Estimates for ideal, clean interfaces

## Ti2O3(11-20) [R-3c]/Pm(0001) [P63/mmc] interface
ML-estimated r2SCAN+rVV10 results
W_sep: 2.3 J/m²

## NiSi(001) [Pnma]/GdTaO4(001) [P2/c] interface
ML-estimated r2SCAN+rVV10 results
remark: this method failed a lab check: work of separation
W_sep: 1.49 J/m²